Surrogate-model predictions

crystal; functional; remark; work of separation [J/m²]
C2/c Ta6S(10-1) on P3221 SiO2(10-10); ML-r2SCAN+rVV10; this method failed a lab check: work of separation; 2.93
CrB(010)/Te(10-10) interface; ML-r2SCAN+rVV10; this method failed a lab check: work of separation; 2.8
P6/mmm YSi2(11-20) on Pm-3n Mo3Ga(110); ML-r2SCAN+rVV10; -; 4.07
Os(0001) on LiGaO2(010) (β-NaFeO2 structure); ML-r2SCAN+rVV10; this method failed a lab check: a work of adhesion's change between two substrates; 1.61
Cr2AlC(0001)/Ba3SiO5(110) interface; ML-r2SCAN+rVV10; this method failed a lab check: work of separation; 1.67
Ni3Sn4(100)/Ni(111) interface; ML-r2SCAN+rVV10; -; 3.11
P21/c Pd7Se2(001) on Pm-3m ScPd3(110); ML-r2SCAN+rVV10; -; 2.95
PdTe2(0001)/ZnSe(111)B interface; ML-r2SCAN+rVV10; this method failed a lab check: work of separation; 0.5
Cmcm Fe3Al2Si4(001) on P-3m1 MgCl2(0001); ML-r2SCAN+rVV10; this method failed a lab check: work of separation; 0.36
Ti(10-10)/hexagonal MoTe2(0001) interface; ML-r2SCAN+rVV10; this method failed a lab check: work of separation; 1.6
WB(001)/tetragonal MoO2(001) interface; ML-r2SCAN+rVV10; -; 2.14
TiAl3(001)/PtIn2(110) interface; ML-r2SCAN+rVV10; -; 2.55
Xe(110)/cubic CuI(110) interface; ML-r2SCAN+rVV10; -; 0.21
Cd(10-10)/SnWO4(010) interface; ML-r2SCAN+rVV10; this method failed a lab check: work of separation; 0.5
Ti3Ge(110)/PdCu3(100) interface; ML-r2SCAN+rVV10; -; 3.34
Pnma Ru2Si(001) on P6/mmm YCu5(10-10); ML-r2SCAN+rVV10; -; 3.36
TaTe4(100)/CdTe(100) interface; ML-r2SCAN+rVV10; this method failed a lab check: work of separation; 0.35
V2AlC(0001)/WP2(010) interface; ML-r2SCAN+rVV10; -; 3.85
GdScO3(001)/CsS(011) interface; ML-r2SCAN+rVV10; -; 0.51
P6/mmm YGa2(10-11) on P21/c LaTaO4(100); ML-r2SCAN+rVV10; this method failed a lab check: work of separation; 1.26
AgIn5Se8(001)/AlInAs2(001) [zincblende (100)] interface; ML-r2SCAN+rVV10; -; 0.86
Ccce AuSn4(001) on Pnnm PtGe2(010); ML-r2SCAN+rVV10; -; 1.52
TiAl(101)/Ti(10-11) interface; ML-r2SCAN+rVV10; -; 3.79
Fm-3m Co2FeAl(110) on Fd-3m ZnGa2O4(100); ML-r2SCAN+rVV10; this method failed a lab check: work of separation; 2.43